crystal & symmetry & method & result \\
\hline
Sm$_2$RaB$_4$O$_{10}$ & P2$_1$/c & ML-r2SCAN+U & volume per atom 11 Å³ per atom \\
KGdMgWO$_6$ & P2$_1$ & ML-r2SCAN and HSE06 & ε$_{ionic}$ 12 \\